According to ML-DFT-HSE06, Ca₂Sc₂O₅ (calcium scandium oxide) in Ima2 has an optical reflectivity at photon energies below Eg of 0.092. According to ML-DFT-HSE06, HgCdTe2 in P-4m2 has an optical reflectivity at photon energies below Eg of 0.252. At the ML-DFT-r2SCAN level, ScBiTeO₆ in P3̄1c shows an optical reflectivity at photon energies below Eg of 0.136. At the ML-DFT-r2SCAN level, Mg₂BO₃Br in Pnma shows an optical reflectivity at photon energies below Eg of 0.0658. According to ML-DFT-HSE06, SnH5C2AsO3 in Cc has an optical reflectivity at photon energies below Eg of 0.076. At the ML-r2SCAN and r2SCAN+rVV10 level, KHoS₂ (potassium holmium sulfide) in R3̄m shows an optical reflectivity at photon energies below Eg of 0.130. At the ML-r2SCAN+rVV10 and PBEsol+U level, Mg₃MnSe₄ (magnesium manganese selenide) in P4̄2₁m shows an optical reflectivity at photon energies below Eg of 0.145. At the ML-DFT-HSE06 level, Gd₃GeO₅N in Cmc2₁ shows an optical reflectivity at photon energies below Eg of 0.116. According to ML-DFT-HSE06, Te₃H₉C₁₆ClO in C2/c has an optical reflectivity at photon energies below Eg of 0.120. According to ML-DFT-HSE06, CdNa₄Ge₂S₇ in Cc has an optical reflectivity at photon energies below Eg of 0.109. At the ML-DFT-r2SCAN level, Rb3MgSnAs4P in P-1 shows an optical reflectivity at photon energies below Eg of 0.189. At the ML-r2SCAN+U and HSE06 level, Cu₄ZnGd₃H₃O₄ in P1 shows an optical reflectivity at photon energies below Eg of 0.182.